Predictions of a model fitted to DFT for possibly hypothetical materials (not simulated directly):

We ran ML-HSE06+SOC on Al0.5625Ga0.4375As0.0625Sb0.9375/In0.8125Al0.1875As on GaSb(001) (remark: this method failed a lab check) and found that its E_v(Al0.5625Ga0.4375As0.0625Sb0.9375) - E_v(In0.8125Al0.1875As) is 0.37 eV. When the GaP0.3125Sb0.6875–Hg0.25Cd0.75S0.875Te0.125 heterointerface, coherently strained to (001)-oriented GaP is calculated with ML-HSE06+SOC (remark: this method failed a lab check), the E_v(GaP0.3125Sb0.6875) - E_v(Hg0.25Cd0.75S0.875Te0.125) is 1.43 eV. We ran ML-HSE06+SOC on the AlN–AlN heterointerface, coherently strained to (0001)-oriented ZnO (remark: this method failed a lab check) and found that its E_v(first layer) - E_v(second layer) is 0.01 eV. When the Al0.0625Ga0.9375Sb–In0.875Ga0.125As0.375P0.625 heterointerface, coherently strained to (001)-oriented GaAs0.4375P0.5625 is calculated with ML-HSE06+SOC (remark: this method failed a lab check), the E_v(Al0.0625Ga0.9375Sb) - E_v(In0.875Ga0.125As0.375P0.625) is 1.19 eV. We ran ML-HSE06+SOC on the In0.5Ga0.5P–Si0.53125Ge0.46875 heterointerface, coherently strained to (110)-oriented GaAs0.25P0.75 (remark: this method failed a lab check) and found that its E_v(In0.5Ga0.5P) - E_v(Si0.53125Ge0.46875) is -0.46 eV. When the InAs0.9375Sb0.0625–Al0.25Ga0.75As0.3125Sb0.6875 heterointerface, coherently strained to (001)-oriented InP is calculated with ML-HSE06+SOC (remark: this method failed a lab check), the E_v(InAs0.9375Sb0.0625) - E_v(Al0.25Ga0.75As0.3125Sb0.6875) is -0.23 eV. We ran ML-HSE06+SOC on Si0.96875Ge0.03125/Si0.875Ge0.125 on Si0.34375Ge0.65625(001) (remark: this method failed a lab check) and found that its E_v(Si0.96875Ge0.03125) - E_v(Si0.875Ge0.125) is -0.05 eV. When the In0.5Ga0.5P–In0.125Al0.8125Ga0.0625As0.625Sb0.375 heterointerface, coherently strained to (001)-oriented InP is calculated with ML-HSE06+SOC (remark: this method failed a lab check), the E_v(In0.5Ga0.5P) - E_v(In0.125Al0.8125Ga0.0625As0.625Sb0.375) is -0.27 eV. We ran ML-HSE06+SOC on Si0.40625Ge0.59375/In0.0625Ga0.9375As on GaAs(001) (remark: this method failed a lab check) and found that its E_v(Si0.40625Ge0.59375) - E_v(In0.0625Ga0.9375As) is 0.25 eV. When the Ge–In0.4375Al0.4375Ga0.125P heterointerface, coherently strained to (001)-oriented Si0.875Ge0.125 is calculated with ML-HSE06+SOC (remark: this method failed a lab check), the E_v(Ge) - E_v(In0.4375Al0.4375Ga0.125P) is 1.31 eV. When the In0.6875Ga0.3125P–AlP heterointerface, coherently strained to (001)-oriented GaAs is calculated with ML-HSE06+SOC (remark: this method failed a lab check), the E_v(In0.6875Ga0.3125P) - E_v(AlP) is 0.48 eV. We ran ML-HSE06+SOC on the In0.3125Ga0.6875As0.75Sb0.25–Al0.3125Ga0.6875As0.5625Sb0.4375 heterointerface, coherently strained to (001)-oriented Al0.125Ga0.875Sb (remark: this method failed a lab check) and found that its E_v(In0.3125Ga0.6875As0.75Sb0.25) - E_v(Al0.3125Ga0.6875As0.5625Sb0.4375) is 0.04 eV. We ran ML-HSE06+SOC on the AlP–In0.125Al0.875P0.6875Sb0.3125 heterointerface, coherently strained to (110)-oriented GaAs (remark: this method failed a lab check) and found that its E_v(AlP) - E_v(In0.125Al0.875P0.6875Sb0.3125) is -0.84 eV. When the InAs–In0.3125Al0.6875Sb heterointerface, coherently strained to (110)-oriented InAs is calculated with ML-HSE06+SOC (remark: this method failed a lab check), the E_v(InAs) - E_v(In0.3125Al0.6875Sb) is -0.52 eV. When the In0.0625Al0.0625Ga0.875P–Al0.25Ga0.75As heterointerface, coherently strained to (001)-oriented GaAs is calculated with ML-HSE06+SOC (remark: this method failed a lab check), the E_v(In0.0625Al0.0625Ga0.875P) - E_v(Al0.25Ga0.75As) is -0.20 eV. We ran ML-HSE06+SOC on In0.125Ga0.875Sb/In0.25Al0.1875Ga0.5625Sb on InP0.75Sb0.25(001) (remark: this method failed a lab check) and found that its E_v(In0.125Ga0.875Sb) - E_v(In0.25Al0.1875Ga0.5625Sb) is 0.04 eV. We ran ML-HSE06+SOC on the GaAs0.5Sb0.5–AlSb heterointerface, coherently strained to (001)-oriented GaSb (remark: this method failed a lab check) and found that its E_v(GaAs0.5Sb0.5) - E_v(AlSb) is 0.32 eV. We ran ML-HSE06+SOC on the AlAs0.6875Sb0.3125–GaAs0.25P0.75 heterointerface, coherently strained to (110)-oriented GaAs (remark: this method failed a lab check) and found that its E_v(AlAs0.6875Sb0.3125) - E_v(GaAs0.25P0.75) is 0.31 eV. When the In0.25Ga0.75As–Al0.8125Ga0.1875As0.625Sb0.375 heterointerface, coherently strained to (001)-oriented InP is calculated with ML-HSE06+SOC (remark: this method failed a lab check), the E_v(In0.25Ga0.75As) - E_v(Al0.8125Ga0.1875As0.625Sb0.375) is 0.11 eV. We ran ML-HSE06+SOC on the In0.1875Al0.8125As–Al0.4375Ga0.5625As0.4375P0.5Sb0.0625 heterointerface, coherently strained to (110)-oriented GaAs (remark: this method failed a lab check) and found that its E_v(In0.1875Al0.8125As) - E_v(Al0.4375Ga0.5625As0.4375P0.5Sb0.0625) is -0.05 eV. We ran ML-HSE06+SOC on Zn0.5625Mg0.4375S0.8125Se0.1875/Zn0.5625Mg0.4375S0.0625Se0.6875Te0.25 on Zn0.75Cd0.25Se(001) (remark: this method failed a lab check) and found that its E_v(Zn0.5625Mg0.4375S0.8125Se0.1875) - E_v(Zn0.5625Mg0.4375S0.0625Se0.6875Te0.25) is -0.86 eV. When the In0.5625Al0.4375As0.875Sb0.125–In0.375Al0.625As0.5Sb0.5 heterointerface, coherently strained to (001)-oriented GaSb is calculated with ML-HSE06+SOC (remark: this method failed a lab check), the E_v(In0.5625Al0.4375As0.875Sb0.125) - E_v(In0.375Al0.625As0.5Sb0.5) is -0.09 eV. When the Ge–Hg0.3125Zn0.6875S0.75Te0.25 heterointerface, coherently strained to (001)-oriented Si0.6875Ge0.3125 is calculated with ML-HSE06+SOC (remark: this method failed a lab check), the E_v(Ge) - E_v(Hg0.3125Zn0.6875S0.75Te0.25) is 1.01 eV. When GaSb/Al0.5625Ga0.4375As0.4375Sb0.5625 on GaSb(001) is calculated with ML-HSE06+SOC (remark: this method failed a lab check), the E_v(GaSb) - E_v(Al0.5625Ga0.4375As0.4375Sb0.5625) is 0.35 eV. We ran ML-HSE06+SOC on Si0.75Ge0.25/Al0.5625Ga0.4375P on Al0.4375Ga0.5625P(110) (remark: this method failed a lab check) and found that its E_v(Si0.75Ge0.25) - E_v(Al0.5625Ga0.4375P) is 0.86 eV. We ran ML-HSE06+SOC on In0.5Ga0.5As0.9375Sb0.0625/Zn0.25Cd0.3125Mg0.4375S0.75Se0.25 on In0.5Al0.5As(001) (remark: this method failed a lab check) and found that its E_v(In0.5Ga0.5As0.9375Sb0.0625) - E_v(Zn0.25Cd0.3125Mg0.4375S0.75Se0.25) is 1.60 eV. When the Al0.125Ga0.875P–AlAs0.125P0.875 heterointerface, coherently strained to (110)-oriented GaSb is calculated with ML-HSE06+SOC (remark: this method failed a lab check), the E_v(Al0.125Ga0.875P) - E_v(AlAs0.125P0.875) is 0.39 eV. When In0.1875Ga0.8125As0.0625Sb0.9375/In0.25Al0.1875Ga0.5625Sb on GaAs(001) is calculated with ML-HSE06+SOC (remark: this method failed a lab check), the E_v(In0.1875Ga0.8125As0.0625Sb0.9375) - E_v(In0.25Al0.1875Ga0.5625Sb) is 0.03 eV. We ran ML-HSE06+SOC on the In0.0625Al0.5Ga0.4375As–AlAs0.75P0.25 heterointerface, coherently strained to (001)-oriented AlAs0.3125P0.6875 (remark: this method failed a lab check) and found that its E_v(In0.0625Al0.5Ga0.4375As) - E_v(AlAs0.75P0.25) is 0.50 eV. When CdSe0.0625Te0.9375/Hg0.3125Cd0.6875S0.0625Te0.9375 on Hg0.4375Zn0.5625Te(001) is calculated with ML-HSE06+SOC (remark: this method failed a lab check), the E_v(CdSe0.0625Te0.9375) - E_v(Hg0.3125Cd0.6875S0.0625Te0.9375) is -0.16 eV. We ran ML-HSE06+SOC on the Zn0.5Cd0.375Mg0.125S–AlAs0.875Sb0.125 heterointerface, coherently strained to (001)-oriented ZnSe (remark: this method failed a lab check) and found that its E_v(Zn0.5Cd0.375Mg0.125S) - E_v(AlAs0.875Sb0.125) is -1.53 eV. When the In0.9375Al0.0625P–In0.25Ga0.75P heterointerface, coherently strained to (001)-oriented InP is calculated with ML-HSE06+SOC (remark: this method failed a lab check), the E_v(In0.9375Al0.0625P) - E_v(In0.25Ga0.75P) is -0.32 eV.